At the ML-DFT-HSE06 level, MgMnCr2Fe4Te4O16 (P-1) shows an electronic permittivity of 4.53.

According to ML-DFT-r2SCAN, Gd2SiO5 (C2) has an electronic permittivity of 3.56.

According to ML-DFT-r2SCAN, AgGaS2 (I-42d) has an electronic permittivity of 6.26.

According to ML-HSE06, on the structure from r²SCAN, Y4Lu5B3O18 (P-6) has an electronic permittivity of 3.51.

According to ML-DFT-HSE06, Fe2AlVO6 (R3) has an electronic permittivity of 5.20.

According to ML-DFT-r2SCAN, Mg2Nb2O7 (P-1) has an electronic permittivity of 3.77.

At the ML-DFT-r2SCAN level, Tl2SnS3 (C2/c) shows an electronic permittivity by r2SCAN of 7.94.

At the ML-DFT-HSE06 level, TlBiSe2 (R-3m) shows an electronic permittivity of 15.8.